Estimates, from a fitted model

Chapter 3 focuses on Ti₄VO₄N, with an ML-estimated elastic modulus E of 306 GPa.